Estimates, from a fitted model

# ML-estimated linear thermal expansion coefficient [10⁻⁶/K]; ML-estimated heat of formation [eV/atom]
MgZnSnO4 = 7.7, -2.3
HgCoF4 = 15.5, -1.9
Be3Al2Ge6O18 = 0.8, -2.5
Sr2PN3 = 10.6, -1.2
Sc0.22Cd0.78 = 19.7, -0.25
Ru(WO4)2 = 4.5, -1.8
scandium tribromide = 23.6, -2.0
Nd2Sn2S7 (C2/m) = 12.0, -1.4
V3Ge2 = 11.9, -0.41
LaFeMo2O7 = 8.2, -2.4
Li4Mn3CrO10 = 14.7, -2.1
Cd0.88Mg0.12 = 29.9, -0.03
Cr0.9Ti0.1 = 8.1, 0.02
SnSiS4 = 11.0, -0.64
Os0.25Pr0.75 = 11.9, -0.20
SrSb2Te4 = 18.5, -0.59